Estimated by a model fitted to DFT

rhombohedral perovskite LaAlO3, complex of substitutional Na on the La site and substitutional Ag on the La site (Na(La)–Ag(La))
functional: ML-estimated HSE06 hybrid DFT
Eb (p-type limit, EF = Ev, energy cost of separating the pair): 0.52 eV

zinc-blende GaAs [F-43m], Ca on Ga's site next to P on Ga's site
functional: ML-HSE06 hybrid DFT
Eb ((Ca(Ga)–P(Ga))¹⁺ formed from Ca(Ga)¹⁻ + P(Ga)²⁺, energy cost of separating the pair): 0.8 eV

hexagonal La2O3 [P-3m1], N on O's site next to interstitial Cr
functional: ML-HSE06 hybrid DFT
remark: shallow levels aren't counted
(2−/3−) defect level above the top of the valence band: 5.27 eV

4H-SiC [#186], C-vacancy-assisted migration of C-site vanadium, neutral charge state
functional: ML-estimated r2SCAN meta-GGA
migration barrier: 4.5 eV

GaN, complex of substitutional P on the N site and substitutional Mn on the Ga site (P(N)–Mn(Ga))
functional: ML-predicted HSE06 hybrid DFT
Eb ((Mn(Ga)–P(N))¹⁻ formed from Mn(Ga)¹⁻ + P(N)⁰, energy cost of separating the pair): 0.12 eV

cubic ZnS, complex of H in an interstitial position and substitutional Si on the Zn site (H(i)–Si(Zn))
functional: ML-predicted HSE06 hybrid DFT
Eb ((Si(Zn)–H(i))¹⁺ formed from Si(Zn)²⁺ + H(i)¹⁻, energy cost of separating the pair): 1.83 eV

sapphire (Al2O3), complex of substitutional Li on the Al site and substitutional As on the O site (Li(Al)–As(O))
functional: ML-estimated HSE06 hybrid DFT
Eb ((As(O)–Li(Al))¹⁻ formed from As(O)¹⁺ + Li(Al)²⁻, energy cost of separating the pair): 1.64 eV

β-Si3N4, complex of O in an interstitial position and Cr in an interstitial position (O(i)–Cr(i))
functional: ML-estimated HSE06 hybrid DFT
Eb (n-type limit, EF = Ec, energy cost of separating the pair): -0.2 eV